Estimated by a model fitted to DFT

ML-r2SCAN+rVV10 run on tetragonal Ta₃B₂(100) with a cubic Al(110) overlayer finished: interfacial work of separation = 4.09 J/m2
ML-r2SCAN+rVV10 run on cubic Ca(100) with a hexagonal Cd(101̄1) overlayer finished: interfacial work of separation = 1.62 J/m2
ML-r2SCAN+rVV10 run on monoclinic NdSe₂(100) with a tetragonal Sr₂TiO₄(001) overlayer finished: interfacial work of separation = 0.57 J/m2
ML-r2SCAN+rVV10 run on Fd-3m LaRh2(111) on P63/mmc MoTe2(0001) (remark: this method failed a lab check: work of separation) finished: interfacial work of separation = 1.25 J/m2